Machine-learning estimates, not calculations

Within ML-HSE06, a complex of Al replacing an In atom and Be at an In site in zinc-blende InP [F-43m] is found to have a complex binding energy with E_F at mid-gap of -0.06 eV.

Substitutional lanthanum on the zirconium sublattice next to nickel substituting for zirconium in monoclinic ZrO2 was studied in surrogate HSE06, where its E_B (neutral) equals 1.23 eV.

Within estimated HSE06, titanium in place of one silicon atom next to interstitial beryllium in β-Si3N4 is found to have a pair binding energy at total charge 0 of 1.74 eV.

A lanthanum atom occupying a hafnium site paired with phosphorus at an oxygen site in m-HfO2 was studied in estimated HSE06, where its binding energy associated with La_Hf(-1) + P_O(+1) → La_Hf–P_O(0) equals 0.84 eV.